Please note that all values here are machine-learned estimates of the indicated method's results, not actual calculations or measurements. Some random noise has been added.

With exchange and correlation described by ML-estimated HSE06, the interstitial trapping energy (energy before capture minus energy after, neutral charge states throughout) for O at an interstitial site trapped by a dopant-vacancy complex of composition In3V in Si is 2.3 eV.
Checked the ML-estimated HSE06 pair binding energy (energy of the isolated neutral defects minus that of the neutral pair) for an adsorbed Ag atom with B at a site normally held by W as its nearest neighbour in monolayer WSe2 and got 1.77 eV.
With the ML-estimated r2SCAN functional, the segregation energy (final minus initial energy as the dopant leaves the semiconductor interior for the best interface site) for Zn on a host lattice site placed at the ZrC-on-Ge(110) interface (remark: an idealized interface) works out to about -1.4 eV.
When a vacancy with four N on neighbouring lattice sites in germanium with a single S interstitial attached is treated with ML-estimated HSE06, the trap binding energy (last interstitial only, all species neutral, positive if trapped) is 1.8 eV.
